These calculated values have been blurred a little, so none is exact

α-quartz SiO2, complex of gallium substituting for silicon and a Zr_Si substitution by approximate HSE06 → neutral-state association energy -0.11 eV
sinoite (Si2N2O), complex of substitutional F on the O sublattice and N in place of one O atom by approximate HSE06 → energy gain upon F_O(+1) + N_O(-1) → F_O–N_O(0) 0.32 eV
bixbyite Sc2O3, vacant O site beside an O vacancy by approximate HSE06 → binding energy (positive if they attract) (v_O(+1) + v_O(+1) → v_O–v_O(+2)) -0.04 eV
Ga2O3 (C2/m), Sb(i) with charge +5, β-phase by approximate r2SCAN (remark: r2SCAN's barrier changed by +0.42 eV from the smaller supercell to the larger, so it may not be converged in the cell's size; In r2SCAN a form with the displaced host atom further from the guest, or the host further rearranged, lies up to 0.7 eV below the lowest compact form; The r2SCAN search in 90 sites also met a path whose top is at only about 1.3 eV) → activation energy for migration (along [0 0 1]) 2.46 eV
rhombohedral perovskite LaAlO3, N_O-V_Al pair by approximate HSE06 → binding energy (positive if they attract) (N_O(0) + v_Al(-3) → N_O–v_Al(-3)) 0.02 eV
monoclinic HfO2, one Al atom in place of a host Hf atom in the first coordination shell of Nb substituting for Hf by approximate HSE06 → E_C − ε(-1/-2) 1.4 eV
alpha-Al2O3 (R-3c), complex of a C_O substitution and F replacing an O atom by approximate HSE06 (remark: C_O–F_O(+7) has rearranged away from the named sites; C_O–F_O(+7) may not be converged; C_O(+6) may not be converged) → defect-pair binding energy for C_O(+6) + F_O(+1) → C_O–F_O(+7) -2.21 eV
crystalline InGaZnO4, with Ga and Zn ordered in rows, empty O lattice site and an empty O lattice site on neighbouring sites by approximate HSE06 (remark: v_O–v_O(+4) may not be converged) → +4/+2 level relative to the VBM 2.38 eV
SiGe, ordered as zinc blende (the real alloy is random), nearest-neighbour pair of the C_Si substitutional defect and a vacancy on the Si sublattice by approximate HSE06 (remark: C_Si–v_Si(-2) can rearrange into a lower defect; C_Si–v_Si can rearrange into a lower defect; C_Si(0) can rearrange into a lower defect) → binding energy for E_F pinned at the conduction band's bottom 0.36 eV
GaSb, interstitial K atoms, q = +1, zinc-blende by approximate HSE06 → kinetic barrier to long-range diffusion (in all three dimensions) 1.83 eV
wurtzite zinc monoxide, interstitial vanadium diffusion, charge state +2, unpaired electrons: 3 by approximate r2SCAN (remark: In r2SCAN a form with the displaced host atom further from the guest, or the host further rearranged, lies up to 0.2 eV below the lowest compact form; At the lowest form or the saddle a carrier is only weakly bound, and spreads over much of the supercell) → barrier to migration along the (0 0 1) plane 1.23 eV
β-Si3N4 (P63/m), nearest-neighbour pair of one Ge atom in place of a host Si atom and a single O atom replacing N by approximate HSE06 → binding energy associated with Ge_Si(0) + O_N(+1) → Ge_Si–O_N(+1) 0.19 eV
ZnSe (F-43m), Ga in interstitial configuration carrying total charge +1, zinc-blende by approximate HSE06 → hopping barrier for long-range diffusion (in all three dimensions) 0.65 eV
BN (F-43m), C on B's site next to O on N's site by approximate HSE06 → fixed-charge binding energy (q = -1) 2.44 eV
2H-WS2 (P63/mmc), empty W lattice site with the N_S substitutional defect as its nearest neighbour by approximate HSE06 → ε(0/-1) − E_V -0.01 eV
4H-SiC, vacant Si site beside an O_C substitution by approximate HSE06 → thermodynamic charge transition level (0/-1) from the valence band 1.82 eV